Surrogate-model predictions

Ba(110) on top of LiYF4(101) (scheelite structure) by estimated r²SCAN+rVV10 (remark: this method failed a lab check: a work of adhesion's change between two substrates) → work of separation W_sep 0.52 J m-2
NbB2(10-11) covered by Er(0001) by estimated r²SCAN+rVV10 → work of separation W_sep 3.47 J m-2